Throughout this document, values are a machine-learned model's estimates of what the named functional would produce, not calculations or measurements. Some random noise has been added.

Note that the estimated HSE06 neutral complex binding energy for a substitutional Sn atom paired with Nb at an interstitial site at nearest-neighbour distance in silicon is about 0.3 eV.
What does estimated HSE06 give for the pair stabilization energy (energy saved by combining two neutral defects into a neutral complex) of one Li atom in an interstitial position and Ag at a site normally held by Ge on neighbouring sites in SiGe, ordered as zinc blende (the real alloy is random)? about 1.4 eV.
Estimated HSE06 puts the interstitial detachment energy (cost of moving the added interstitial far from the cluster, all species neutral) for the defect in germanium made by adding an extra Na atom between lattice sites to the MgV complex at 1.64 eV.
The estimated HSE06 result for the neutral complex binding energy of Mg on a host lattice site and one Zr atom in place of a host Si atom in adjacent positions in the Si lattice is 1.8 eV.
We report the estimated HSE06 binding energy (neutral pair relative to its separate neutral parts, positive if bound) for W at a site normally held by Ge with C at a site normally held by Ge as its nearest neighbour in Ge as about 1.2 eV.
Within estimated HSE06, the pair binding strength (energy by which the neutral pair lies below its separate neutral constituents) for the 1NN complex of substitutional Na on the Si site with Li at an interstitial site in silicon comes to about 1.4 eV.
With exchange and correlation described by estimated HSE06, the pair binding energy (neutral charge states, negative if unbound) for the 1NN complex of the O interstitial with one Pt atom in an interstitial position in SiGe, ordered as zinc blende (the real alloy is random) is 0.6 eV.
This section concerns one C atom in an interstitial position held at the dopant-decorated vacancy BeV in germanium, whose incremental binding energy (separate cluster and interstitial minus the combined complex, all neutral) in estimated HSE06 is 5.3 eV.
Estimated HSE06 | a pair of adjacent defects in SiGe (F-43m) comprising Br occupying one Ge site and substitutional Cd on the Ge site | binding energy (neutral pair relative to its separate neutral parts, positive if bound) | 1.58 eV
